Surrogate-model predictions

{"compound": "wurtzite AlN", "space_group": "P63mc", "system": "Br on N's site next to interstitial N", "method": "ML-estimated HSE06", "binding energy (positive if they attract) (Br_N(0) + N_i(-1) → Br_N–N_i(-1)) [eV]": 2.43}
{"compound": "monoclinic HfO₂", "space_group": "P2₁/c, no. 14", "system": "diffusion of the Se_O-V_O complex, q = 0", "method": "ML-estimated HSE06", "migration barrier [eV]": 3.22}